Machine-learning estimates, not calculations

compound & theory & remark & work of separation [J/m²] \\
\hline
MoP(10$\bar{1}$1)/SnS(100) junction & ML-r2SCAN+rVV10 & this method failed a lab check: work of separation & 1.5 \\
Ti$_{3}$O(0001)/TiGe$_{2}$(010) junction & ML-r2SCAN+rVV10 & - & 3.9 \\
Ni$_{2}$B(101)/Hf$_{3}$Si$_{2}$(111) junction & ML-r2SCAN+rVV10 & - & 4.4 \\
TiGe$_{2}$(010)/YI$_{3}$(0001) junction & ML-r2SCAN+rVV10 & this method failed a lab check: work of separation & 0.3 \\
Cu$_{2}$CdSiTe$_{4}$(001)/OsP$_{2}$(101) junction & ML-r2SCAN+rVV10 & - & 1.2 \\
PtSn$_{2}$(111)/HgF$_{2}$(110) junction & ML-r2SCAN+rVV10 & this method failed a lab check: work of separation & 1.5 \\
Ni$_{3}$S$_{2}$(21$\bar{3}$1)/α-W(111) junction & ML-r2SCAN+rVV10 & - & 3.6 \\
GaAs(111)B/InP(111)B junction & ML-r2SCAN+rVV10 & - & 1.6 \\
V$_{3}$B$_{4}$(001)/YCuO$_{2}$(11$\bar{2}$0) junction & ML-r2SCAN+rVV10 & this method failed a lab check: work of separation & 2.4 \\
TbHg(100)/Rb$_{2}$O(100) junction & ML-r2SCAN+rVV10 & this method failed a lab check: work of separation & 1 \\
Ni(001) on LaScO3(001) (orthorhombic perovskite structure) & ML-r2SCAN+rVV10 & this method failed a lab check: a work of adhesion's change between two substrates & 1.8 \\
Sb(01$\bar{1}$5)/Gd$_{2}$BiO$_{2}$(101) junction & ML-r2SCAN+rVV10 & - & 0.5 \\
ZrC(100)/Bi$_{2}$TeO$_{6}$(010) junction & ML-r2SCAN+rVV10 & this method failed a lab check: work of separation & 2.3 \\
Cmcm ScSi(111) on P6/mmm LaZn5(10-10) & ML-r2SCAN+rVV10 & - & 2.1 \\
CoGa$_{3}$(001)/KGa$_{3}$(112) junction & ML-r2SCAN+rVV10 & this method failed a lab check: work of separation & 2 \\
AgInO$_{2}$(01$\bar{1}$2)/Na$_{2}$Se(110) junction & ML-r2SCAN+rVV10 & - & 0.9 \\